# A fitted model's guesses for known or invented materials

| compound | space group | method | ionisation energy [eV] |
|---|---|---|---|
| Bi2 Cd1 K4 (011̄5) | #166 | ML-r2SCAN | 2.87 |
| Ba1 Te1 (213̄0) | #194 | ML-r2SCAN+rVV10 | 4.27 |